Learned estimates of DFT results for real and hypothetical materials (not simulated directly)

CoIrZnGa in F$\bar{4}$3m, #216 by ML-r2SCAN meta-GGA → intensity reflection coefficient at 450 nm 50.8 %